monoclinic GeO₈Sc₄ (C2/m) was studied in ML-r2SCAN meta-GGA, where its centroid of the phonon DOS equals 394 cm^-1.

tetragonal HfNi₂O₄ (P4̄m2) was studied in ML-r2SCAN+U, where its centroid of the phonon DOS equals 342 cm^-1.

Within ML-r2SCAN meta-GGA, TmSbO4 (P-1) is found to have a centroid of the phonon DOS of 370 cm^-1.

Within ML-r2SCAN+rVV10, PbO (Fm-3m) is found to have a centroid of the phonon DOS of 176 cm^-1.

Within ML-r2SCAN meta-GGA, rhombohedral CoFeSi₄ (R3̄m) is found to have a centroid of the phonon DOS of 299 cm^-1.

Within ML-r2SCAN+rVV10, MgAl4As4Te (P21) is found to have a centroid of the phonon DOS of 222 cm^-1.

cubic lanthanum tristannide (LaSn₃) (Pm3̄m) was studied in ML-r2SCAN meta-GGA, where its centroid of the phonon DOS equals 81 cm^-1.

rhombohedral Si₁₉Te₈ (R3c) was studied in ML-r2SCAN+rVV10, where its centroid of the phonon DOS equals 240 cm^-1.

Rb2LiHoF6 (I4/m) was studied in ML-r2SCAN meta-GGA, where its centroid of the phonon DOS equals 205 cm^-1.

Within ML-r2SCAN meta-GGA, monoclinic samarium orthoantimonate (SmSbO₄) (P2/c) is found to have a centroid of the phonon DOS of 363 cm^-1.

cubic AlMgRhZr (F4̄3m) was studied in ML-r2SCAN meta-GGA, where its centroid of the phonon DOS equals 213 cm^-1.

Within ML-r2SCAN meta-GGA, monoclinic AgHfO₅P (C2/c) is found to have a centroid of the phonon DOS of 415 cm^-1.